Neural-network predictions for possibly hypothetical materials (not first-principles results)

According to ML-DFT (r2SCAN), Y2ScIr4Si3 (P-4m2, no. 115) has a bulk modulus B0 of 175 GPa.
According to ML-DFT (r2SCAN), Mo2MnOs3 (P63/mmc, no. 194) has a bulk modulus B0 of 290 GPa.
At the ML-r2SCAN+rVV10 level, LiCu2AsSe4 (I-42m, no. 121) shows a bulk modulus B0 of 56 GPa.
At the ML-r2SCAN+U level, Mn2ZnMoO6 (Imm2, no. 44) shows a bulk modulus B0 of 109 GPa.
According to ML-DFT (r2SCAN), Y2BeFe2O7 (Pnnm, no. 58) has a bulk modulus B0 of 168 GPa.
At the ML-DFT (r2SCAN) level, CuMgIn2Ga2S8 (Pm) shows a bulk modulus B0 of 54 GPa.
At the ML-DFT (r2SCAN) level, Dy3Mn6Si5 (Immm, no. 71) shows a bulk modulus B0 of 91 GPa.
At the ML-DFT (r2SCAN) level, MoOs2Ir2 (R-3m, no. 166) shows a bulk modulus B0 of 360 GPa.
At the ML-DFT (r2SCAN) level, SmOsZn (I4/mmm, no. 139) shows a bulk modulus B0 of 105 GPa.
According to ML-r2SCAN+rVV10, TlYW2O8 (C2/c) has a bulk modulus B0 of 112 GPa.
According to ML-DFT (r2SCAN), TlCr3BiBr2O5 (P4/m, no. 83) has a bulk modulus B0 of 47.7 GPa.
According to ML-DFT (r2SCAN), TiNb2Al4 (I4/mmm, no. 139) has a bulk modulus B0 of 140 GPa.